Sn(100) on LaAlO3(10−10) (rhombohedral perovskite structure)
functional: ML-r²SCAN+rVV10
remark: this method failed a lab check
work of separation: 0.67 J/m²

ruthenium phosphide RuP₂ in No. 14, phosphorus vacancy defect
functional: ML-DD-RSH-CAM
remark: further charges may be stable
transition level above valence band (0/-1): 0.68 eV